{"formula": "Li2CsAs", "sg": "I41/amd", "xc": "ML-r²SCAN", "remark": "without LO-TO splitting", "maximum zone-center phonon frequency (no LO-TO splitting) [cm-1]": 429}
{"formula": "TeCdSn2P4", "sg": "I-4", "xc": "ML-r2SCAN+rVV10", "remark": "without LO-TO splitting", "maximum zone-center phonon frequency (no LO-TO splitting) [cm-1]": 374}
{"formula": "ordered Mg0.5Cd0.5S", "sg": "P42/mnm", "xc": "ML-r2SCAN+rVV10", "remark": "without LO-TO splitting", "maximum zone-center phonon frequency (no LO-TO splitting) [cm-1]": 371}
{"formula": "CdTe", "sg": "F-43m", "xc": "ML-r2SCAN+rVV10", "remark": "without LO-TO splitting", "maximum zone-center phonon frequency (no LO-TO splitting) [cm-1]": 136}
{"formula": "Fe3Sb2O7Br", "sg": "R3m", "xc": "ML-r2SCAN+U+rVV10", "remark": "without LO-TO splitting", "maximum zone-center phonon frequency (no LO-TO splitting) [cm-1]": 759}
{"formula": "Tm2Mg3O5S", "sg": "P4/mmm", "xc": "ML-r²SCAN", "remark": "without LO-TO splitting", "maximum zone-center phonon frequency (no LO-TO splitting) [cm-1]": 708}
{"formula": "MnZnSrTe3", "sg": "Cmcm", "xc": "ML-r2SCAN+rVV10", "remark": "without LO-TO splitting", "maximum zone-center phonon frequency (no LO-TO splitting) [cm-1]": 194}
{"formula": "CrBa2SbO6", "sg": "Fm-3m", "xc": "ML-r2SCAN+U", "remark": "without LO-TO splitting", "maximum zone-center phonon frequency (no LO-TO splitting) [cm-1]": 727}